Ti₃Nb₄V₃₂Ga₉ (space group P3̄) by ML-r2SCAN meta-GGA -> ωp 1.66 eV